ML-r²SCAN with HSE06 band edges predicts that NbB2 on AlGaSb2(110) (remark: this method failed a lab check) has a Schottky barrier to the conduction band of 0.33 eV.
ML-r2SCAN gives amorphous Co82Ca14Ti4 (remark: a learned potential made the glass) a formation energy per atom of 0.10 eV/atom.
ML-r²SCAN+U predicts that triclinic Li2Zn5Sn5O16 in P1 has a bulk elastic modulus of 137 GPa.
ML-r2SCAN predicts that orthorhombic ZrMoP3 in Cmcm has an estimated band gap of 0.00 eV.
ML-r²SCAN+rVV10 predicts that trigonal CsBS2 in P312 (at 300 kelvin) has a κL (isotopically pure) of 0.62 W m-1 K-1.
ML-r2SCAN gives amorphous H61Ti21La11B7 oxynitride with 28% N (remark: a learned potential made the glass) a zero-frequency dielectric constant of 15.7.
ML-r²SCAN+rVV10 with HSE06 band edges predicts that K (110) deposited on LaPO4 (010) has a Schottky barrier to the conduction band of 1.87 eV.
ML-r2SCAN predicts that Fe on β-Ga2O3(010) has a specific interfacial energy of 3.81 J m⁻².
ML-r2SCAN predicts that rhombohedral YGaO3 in R-3 (at 300 kelvin) has a κL (isotopically pure) of 5.4 W m-1 K-1.
ML-r2SCAN predicts that the (001) surface plane of orthorhombic scandia in Fddd (from the bulk band edges) has an ionization energy of 5.96 eV.
ML-r2SCAN gives Ti7Mn22Si7Rh5 in Pm a bulk elastic modulus of 116 GPa.
ML-HSE06 gives Ag3TaS4 in Pmn21 an estimated band gap of 2.34 eV.
ML-r2SCAN gives trigonal Ba3CaBi3Rh2 in P31m a resistivity ρ at 300 K of 119 micro-ohm cm.
ML-HSE06 predicts that S on F's site in LaPb(CO3)F2 in P63/m (remark: further charges may be stable) has a trap level Et − Ev (0/+) of 1.73 eV.
ML-r2SCAN predicts that the (100) surface plane of tetragonal Mg2Fe5NiGe5 in I4/mmm has a work function φ of 4.40 eV.
ML-HSE06+SOC predicts that the junction between SiGe (Ge content 53.125%) and AlGaAs (Al content 43.75%) grown on GaAs(001) (remark: this method failed a lab check) has an electron barrier from Si0.46875Ge0.53125 into Al0.4375Ga0.5625As of 0.48 eV.